Estimates, from a fitted model

# ML-estimated lattice constant a [angstroms]; ML-estimated Young's modulus [GPa]; ML-estimated coefficient of thermal expansion [10⁻⁶/K]; ML-estimated volume per atom [Å³]; ML-estimated melting temperature T_m [kelvin]
F-43m NdNi4Au | 5.941 158 12 14.66 1580
Nd$_2$Pt$_2$Mg (P4/mbm, no. 127) | 7.90 87 13 22.8 1581
Pt$_9$Mo$_4$Co$_{0.15}$Ni$_{0.85}$O$_{0.84}$ (P6$_3$/mmc, no. 194) | 4.927 281 9 14.42 1748
KLuO$_2$ (R-3m, no. 166) | 3.378 148 13 15.27 2240
Fm-3m Fe2AgPb | 6.074 80 17 16.55 1090
CuI$_{0.98}$Br$_{0.02}$ (F-43m, no. 216) | 6.127 38.3 14 28.1 873
Ho$_2$GeNi$_2$ (P4/mbm, no. 127) | 7.00 108 13 18.12 1478
Sr$_3$YTa$_3$O$_{12}$ (R-3m, no. 166) | 6.56 188 10 13.56 1997
V$_2$Ge$_{0.46}$As$_{0.54}$C (P6$_3$/mmc, no. 194) | 3.079 276 10 11.82 2100
MnPb$_3$ (Pm-3m, no. 221) | 6.39 38.0 27 25.6 711
TiNbAlS$_6$ (P4$_2$/mnm, no. 136) | 4.799 79 15 19.34 1340
TlYbS$_2$ (R-3m, no. 166) | 3.886 64 15 24.8 1457
P63/mmc Co6Sn4B | 5.934 188 12 14.01 1350
EuCrSb$_2$ (I4/mmm, no. 139) | 4.249 77 15 25.6 1429
Sr$_{0.067}$Ca$_{3.283}$Pr$_{0.66}$Bi$_3$ (I-43d, no. 220) | 10.21 58 16 32.1 1647
Yb$_3$CoO$_6$ (P6$_3$22, no. 182) | 8.70 175 9 12.44 2193